Rough figures, taken from calculations and perturbed at random

Crystal  System  Method  Energy released by the reaction Si_Hf(0) + Ti_Hf(-1) → Si_Hf–Ti_Hf(-1) [eV]
polar orthorhombic HfO2  complex of Ti occupying one Hf site and substitutional Si on the Hf site at nearest-neighbour separation  approximate HSE06  0.31